Surrogate-model predictions

When S on O's site next to Y on Si's site in alpha-quartz SiO2 (space group P3221) is calculated with ML-predicted hybrid DFT (HSE06), the binding energy Eb (positive if bound) for (S_O-Y_Si) (q = -1) from S_O (q = 0) + Y_Si (q = -1) is 0.52 eV. We ran ML-hybrid DFT (HSE06) on the (Sc_Ge–Mo_Ge) defect complex in hexagonal germanium(IV) oxide (remark: shallow levels aren't counted) and found that its transition level ε(-/0) measured down from the CBM is 1.48 eV. We ran ML-estimated hybrid DFT (HSE06) on vanadium at an interstitial site next to Li at an interstitial site in elemental silicon (remark: shallow levels aren't counted) and found that its transition level ε(0/+) measured down from the CBM is 0.25 eV. We ran surrogate hybrid DFT (HSE06) on the (Ni_i–Cu_In) defect complex in indium monophosphide (remark: shallow levels aren't counted) and found that its transition level ε(-/0) measured from the VBM is 1 eV. We ran ML-hybrid DFT (HSE06) on the (O_i–Fe_Hf) defect complex in monoclinic hafnium(IV) oxide and found that its binding energy Eb (positive if bound) for Fermi level at the host's own trapped hole's level is -0.12 eV. When Fe migration by the interstitial mechanism in MgO (space group Fm-3m) (rock-salt, charge +1) is calculated with estimated DFT (r2SCAN), the migration barrier is 0.27 eV. When the (S_Si–F_C) defect complex in 4H-carborundum (space group P63mc, hexagonal) is calculated with ML-hybrid DFT (HSE06), the binding energy Eb (positive if bound) for neutral pair from neutral constituents is 2.89 eV. We ran estimated hybrid DFT (HSE06) on La on Zr's site next to O on Zr's site in monoclinic ZrO2 (space group P21/c) and found that its binding energy Eb (positive if bound) for (La_Zr-O_Zr) (q = +1) from La_Zr (q = -1) + O_Zr (q = +2) is 1.36 eV. When Ga on N's site next to Re on Al's site in wurtzite AlN (space group P63mc) is calculated with ML-estimated hybrid DFT (HSE06) (remark: shallow levels aren't counted), the transition level ε(-/0) measured from the VBM is 3.94 eV. When the (Co_i–Si_Ga) defect complex in CuAu-type InGaAs2 (ordered mixed crystal) is calculated with estimated hybrid DFT (HSE06), the binding energy Eb (positive if bound) for EF at the CBM is -0.34 eV. When the (V_N–V_N) defect complex in β-trisilicon tetranitride (space group P63/m, hexagonal) is calculated with surrogate hybrid DFT (HSE06) (remark: shallow levels aren't counted), the transition level ε(3-/2-) measured down from the CBM is 0.43 eV. When the (O_i–H_i) defect complex in gallium monoarsenide is calculated with ML-estimated hybrid DFT (HSE06), the binding energy Eb (positive if bound) for (H_i-O_i) (q = +1) from H_i (q = +1) + O_i (q = 0) is 0.46 eV. We ran estimated hybrid DFT (HSE06) on the (In_Si–As_Si) defect complex in zircon-type hafnium(IV) silicate (remark: shallow levels aren't counted) and found that its transition level ε(+/2+) measured from the VBM is 0.05 eV. We ran surrogate hybrid DFT (HSE06) on the (Ti_Hf–Ca_Hf) defect complex in hafnium zirconate (space group Pc, monoclinic) (ordered mixed crystal) (remark: shallow levels aren't counted) and found that its transition level ε(3-/2-) measured from the VBM is 4.16 eV. When vacancy-assisted diffusion of substitutional Cd on C sites in diamond-cubic carbon (space group Fd-3m, cubic) (charge state 0) is calculated with ML-predicted hybrid DFT (HSE06), the migration barrier is 9.86 eV. We ran surrogate DFT (r2SCAN) on interstitial Be (Be_i) diffusion in cadmium(II) telluride (charge state +2) and found that its migration barrier is 0.67 eV. When Mg on Mo's site next to Si on Mo's site in 2H-MoS2 (space group P63/mmc) is calculated with ML-predicted hybrid DFT (HSE06) (remark: shallow levels aren't counted), the transition level ε(-/0) measured down from the CBM is 1.15 eV. We ran estimated hybrid DFT (HSE06) on F on O's site next to interstitial Ni in rutile SnO2 (space group P42/mnm) and found that its binding energy Eb (positive if bound) for (F_O-Ni_i) (q = +3) from F_O (q = +1) + Ni_i (q = +2) is -0.76 eV. When the (Si_O–B_La) defect complex in hexagonal lanthanum sesquioxide (space group P-3m1, trigonal) is calculated with ML-estimated hybrid DFT (HSE06), the binding energy Eb (positive if bound) for (B_La-Si_O) (q = -2) from B_La (q = 0) + Si_O (q = -2) is 2.11 eV. When Sc on La's site next to Si on La's site in rhombohedral LaAlO3 (space group R-3c) is calculated with ML-hybrid DFT (HSE06) (remark: shallow levels aren't counted), the transition level ε(-/+) measured from the VBM is 4.64 eV. When the (C_i–I_P) defect complex in gallium monophosphide is calculated with ML-predicted hybrid DFT (HSE06), the binding energy Eb (positive if bound) for (I_P-C_i) (q = +2) from I_P (q = +2) + C_i (q = 0) is 0.3 eV. When the (Ni_i–Bi_Ge) defect complex in germanium is calculated with surrogate hybrid DFT (HSE06), the binding energy Eb (positive if bound) for EF at the VBM is -0.1 eV. When the (V_Te–Ti_Zn) defect complex in zinc telluride is calculated with ML-hybrid DFT (HSE06) (remark: shallow levels aren't counted), the transition level ε(-/0) measured from the VBM is 2.05 eV. We ran estimated hybrid DFT (HSE06) on F on O's site next to K on Al's site in alpha-Al2O3 (space group R-3c) and found that its binding energy Eb (positive if bound) for (F_O-K_Al) (q = -3) from F_O (q = -1) + K_Al (q = -2) is 0.82 eV.